{"formula": "monoclinic Mo3U2Zn5Sr10O30", "sg": "C2/m", "xc": "ML-r2SCAN shifted to the HSE06 gap", "direct optical absorption coefficient α at λ = 589 nm [per μm]": 0.0}
{"formula": "tetragonal SrLi6Se4", "sg": "P42/nmc", "xc": "ML-r2SCAN shifted to the HSE06 gap", "direct optical absorption coefficient α at λ = 589 nm [per μm]": 0.0}
{"formula": "monoclinic IrRh2Cs3Se6", "sg": "C2/m", "xc": "ML-r2SCAN shifted to the HSE06 gap", "direct optical absorption coefficient α at λ = 589 nm [per μm]": 8.6}
{"formula": "Sm3NiAlS7", "sg": "P63", "xc": "ML-r2SCAN shifted to the HSE06 gap", "direct optical absorption coefficient α at λ = 589 nm [per μm]": 0.0}